Estimated by a model fitted to DFT

When the nearest-neighbour pair of S on the O sublattice and interstitial C in bixbyite In2O3 is calculated with surrogate HSE06, the binding energy with the Fermi level at the conduction band's bottom is 0.38 eV.

We ran surrogate HSE06 on a Be interstitial beside substitutional S on the O sublattice in sapphire (Al2O3) and found that its binding energy (positive if they attract) (S_O(0) + Be_i(0) → S_O–Be_i(0)) is 0.3 eV.

We ran ML-estimated HSE06 on Mg on W's site next to interstitial Ni in tungstenite (WS2) (P63/mmc) and found that its equilibrium binding energy at the valence band's top is 0.96 eV.

When Sc on Si's site next to Se on Si's site in 4H-SiC is calculated with ML-estimated HSE06, the pair binding energy at total charge +1 is 1.05 eV.

When an extra N atom between lattice sites adjacent to the Na_i defect in diamond-cubic Ge (Fd-3m) is calculated with ML-predicted HSE06, the association energy for N_i(0) + Na_i(+1) → N_i–Na_i(+1) is 0.54 eV.

We ran estimated HSE06 on the nearest-neighbour configuration of Fe substituting for La and Mg on the La sublattice in rhombohedral perovskite LaAlO3 and found that its binding energy (attraction positive) for Fe_La(+2) + Mg_La(0) → Fe_La–Mg_La(+2) is 0.49 eV.

We ran ML-predicted HSE06 on phosphorus in place of one oxygen atom beside calcium replacing a hafnium atom in monoclinic HfO2 and found that its binding energy, neutral complex from neutral partners is 4.13 eV.

We ran ML-estimated HSE06 on a complex of C substituting for Zr and a W_Hf substitution in HfZrO4 (Pc) (an ordered alloy) and found that its pair binding energy (C_Zr(0) + W_Hf(+2) → C_Zr–W_Hf(+2)) is 1.09 eV.

When Sc on Al's site next to Sn on Al's site in wurtzite AlN is calculated with ML-HSE06, the E_B (neutral) is 0.22 eV.

When the 1NN complex of Al occupying one In site with the Na-on-In substitution in InGaZnO4 (P2/m) (an ordered alloy) is calculated with ML-HSE06, the binding energy (positive if they attract) (Al_In(0) + Na_In(-1) → Al_In–Na_In(-1)) is 0.35 eV.

We ran ML-estimated HSE06 on Mg substituting for W next to Ti substituting for W in bulk 2H-WSe2 and found that its pair binding energy (Mg_W(0) + Ti_W(0) → Mg_W–Ti_W(0)) is 0.66 eV.

When the Cl_O substitutional defect next to one C atom in place of a host Zr atom in monoclinic ZrO2 (P21/c) is calculated with ML-predicted HSE06, the complex binding energy with E_F at mid-gap is 1.98 eV.